Surrogate-model predictions

compound & theory & remark & work of separation [J/m²] \\
\hline
LuRh$_{2}$(110)/Bi$_{2}$Sn$_{2}$O$_{7}$(110) stack & estimated r2SCAN+rVV10 & this method failed a lab check: work of separation & 2.6 \\
Pm-3m Ti3AlC(100) on P4/nmm TaMoN(001) & estimated r2SCAN+rVV10 & - & 4.5 \\
KBr(100)/RbLaSe$_{2}$(10$\bar{1}$4) stack & estimated r2SCAN+rVV10 & - & 0.5 \\
La$_{10}$Si$_{8}$O$_{3}$(10$\bar{1}$0)/PdHg(101) stack & estimated r2SCAN+rVV10 & - & 2.2 \\
SrSn(001)/YPt$_{3}$(111) stack & estimated r2SCAN+rVV10 & - & 2 \\
V$_{3}$Sb(100)/NbB(010) stack & estimated r2SCAN+rVV10 & - & 4.5 \\
AlP(110)/CaCd$_{2}$P$_{2}$(0001) stack & estimated r2SCAN+rVV10 & - & 0.8 \\
NiAl(110)/Ti$_{3}$O(10$\bar{1}$1) stack & estimated r2SCAN+rVV10 & - & 3.3 \\
KBr(110)/MoO$_{3}$(100) stack & estimated r2SCAN+rVV10 & - & 0.2 \\
Fe(110)/Sr$_{2}$NBr(10$\bar{1}$4) stack & estimated r2SCAN+rVV10 & this method failed a lab check: work of separation & 0.9 \\
R-3m Bi2Te3(0001) on Fdd2 Au2O3(100) & estimated r2SCAN+rVV10 & - & 0.7 \\
BaI$_{2}$(001)/MgB$_{4}$(001) stack & estimated r2SCAN+rVV10 & - & 0.5 \\
Hf(0001) on TiSi(210) (FeB structure) & estimated r2SCAN+rVV10 & this method has passed no lab check, and failed one on pairs that react & 3.5 \\
P63/mmc NiSb(10-10) on Pm-3m LaAlO3(110) & estimated r2SCAN+rVV10 & this method failed a lab check: work of separation & 0.7 \\
Mo$_{3}$Al$_{2}$C(100)/SiO$_{2}$(001) (I$\bar{4}$2d) stack & estimated r2SCAN+rVV10 & this method failed a lab check: work of separation & 2.5 \\
InSb(110)/Ar(111) stack & estimated r2SCAN+rVV10 & - & 0.1 \\